Machine-learning estimates, not calculations

1. α-Al2O3 in R-3c, complex of La on the Al site and Be on the Al site: ML-estimated HSE06 (remark: shallow levels aren't counted) (0/−) level relative to the valence band maximum 1.74 eV